# Properties predicted by machine learning for materials that may not exist (not calculations)

ML-r2SCAN+rVV10 gives Si₀.₅₈Al₀.₄₂O₁.₀₉N₀.₄₇ glass (remark: a learned potential made the glass) a formation energy per atom of -2.41 eV atom⁻¹.